Source of all values: a machine-learned model estimating the named method's output, not calculations or measurements. Some random noise has been added.

For a complex of Si-site As and Si-site Sr in zinc-blende SiGe (F-43m, no. 216, alloy in an ordered configuration), the surrogate HSE06 pairing energy (positive if bound) for neutral pair from neutral constituents is about 1.2 eV.
With exchange and correlation described by surrogate r2SCAN+rVV10, the work of separation after relaxation for the In(101)/TiSi-ended Ti$_{5}$Si$_{3}$(0001) (Mn5Si3 structure) interface after the addition of an amount of oxygen equivalent to 2/3 ML (remark: this method has passed no lab check, and failed one on pairs that react) is about 0.68 J/m².
Modelling Cl on Ge's site next to interstitial Mn in diamond-cubic Ge (Fd-3m) with surrogate HSE06, one finds that the pair binding energy (> 0 is attractive) for neutral defects is 2.2 eV.
The surrogate HSE06 association energy (energy released on pairing) for neutral defects for the Fe–Se complex (Fe<sub>La</sub>–Se<sub>O</sub>) in hexagonal lanthanum(III) oxide (P-3m1) is about 1.2 eV.
The table lists the surrogate HSE06 pair binding energy (neutral pair from neutral constituents, positive means attraction) for the Hf_Si–Co_Si complex in Si as about 1.68 eV.
Surrogate HSE06 puts the complex binding energy for neutral defects (isolated defects minus complex) for a selenium-on-sulfur substitution complexed with a tungsten interstitial defect in zinc-blende ZnS (F-43m, #216) at about 0.3 eV.
In this work, the E_b for neutral pair from neutral constituents (positive means attraction) for a zirconium–iron defect pair (Zr_Sn–Fe_i) in α-tin monoxide (No. 129) at the surrogate HSE06 level is 0.2 eV.
With exchange and correlation described by surrogate r2SCAN, the work of adhesion (energy per area to part the interface into relaxed surfaces, leaving the impurity where the energy is lower) for the Ni(111)/N-ended Ta$_{2}$N($\bar{1}$2$\bar{1}$1) (ε-Fe2N structure) boundary decorated with sulfur at 1/4 monolayer coverage (remark: not checked against measurements) is 1.8 J/m².
The predicted binding energy E_b (neutral defects, isolated defects minus complex) for substitutional palladium on the germanium site complexed with hafnium at an interstitial site (Pd(Ge)–Hf(i)) in zinc blende SiGe (F-43m, chemically ordered alloy), using surrogate HSE06, is 1.9 eV.
For reference, the surrogate r2SCAN minimum segregation energy (interface minus semiconductor interior, at the most favourable site) for an interface between Cr$_{3}$Ge and Ge(111) containing copper at an interstitial site (remark: an idealized interface) is about -1.5 eV.
For interstitial cobalt at an interface site in the Hf$_{5}$Ge$_{3}$/Ge(111) stack (remark: an idealized interface), surrogate r2SCAN gives the segregation energy (energy change on moving the dopant from inside the semiconductor to its most stable interface site) as about -2.1 eV.
Next is Ni(001)/TiO2-ended BaTiO$_{3}$(001) (cubic perovskite structure) with titanium at a dose of 8.8e14 cm^-2 between film and substrate (remark: not checked against measurements), where surrogate r2SCAN puts the separation energy per unit area (after relaxation, impurity kept on the side that minimizes the energy) at 3.1 J/m².
For a layer of Ir(111) on a substrate of CaSnO$_{3}$(001) (orthorhombic perovskite structure) with 12.3 chlorine atoms per square nanometre sandwiched between them (remark: this method failed a lab check: a work of adhesion's change between two substrates), we find the surrogate r2SCAN+rVV10 relaxed work of adhesion to be about 1.02 J/m².
The surrogate r2SCAN+rVV10 relaxed interfacial work of separation for the Au(111)/Mo-ended Mo$_{2}$B(001) (CuAl2 structure) boundary decorated with 10.6 sulfur atoms per square nanometre (remark: this method has passed no lab check, and failed one on pairs that react) is 0.5 J/m².
Method: surrogate HSE06; property: binding energy E_b for neutral pair from neutral constituents (positive = bound); structure: the complex formed by P replacing O and interstitial vanadium in α-quartz GeO2 (P3121, no. 152); value: about 3.18 eV.
For the C_i defect held at the vacancy-dopant cluster Sb2V in α-germanium, surrogate HSE06 gives the attachment energy (one extra neutral interstitial joining a neutral cluster, positive if bound) as 2.7 eV.
